Neural-network predictions for possibly hypothetical materials.

Cr6Mo3Cl2O26 in Pmm2
functional: ML-r2SCAN+SOC
conduction spin splitting: 0.0 meV

PdSn2O6 in C2/c
functional: ML-r2SCAN+SOC
conduction spin splitting: 0.0 meV

KNaIn2H8 in I-4
functional: ML-r2SCAN+SOC
conduction spin splitting: 0.0 meV

YSiSe3 in R-3
functional: ML-r2SCAN+SOC
conduction spin splitting: 0.0 meV

K2Y4Sn2S11 in P4/ncc
functional: ML-r2SCAN+SOC
conduction spin splitting: 0.0 meV

Ba6In2O9 in I4/m
functional: ML-r2SCAN+SOC
conduction spin splitting: 0.0 meV

NpSe3 in P21/m
functional: ML-r2SCAN+SOC
conduction spin splitting: 0.0 meV

MnSbBS4 in P2_1
functional: ML-r2SCAN+SOC
conduction spin splitting: 16.1 meV